Learned estimates of DFT results

When In0.1875Al0.125Ga0.6875As0.6875P0.3125/GaSb on GaAs(001) is calculated with ML-HSE06 + spin-orbit coupling (remark: this method failed a lab check), the electron barrier from the first layer into the second is 0.09 eV.